Estimated by a model fitted to DFT

* tetragonal CaZnF₄(001)/rhombohedral gallium oxide (011̄2) stack: ML-estimated r²SCAN+rVV10 work of separation 1.88 J/m²
* hexagonal titanium silicon carbide (0001)/hexagonal titanium aluminum carbide 312 (0001) stack: ML-estimated r²SCAN+rVV10 work of separation 5.87 J/m²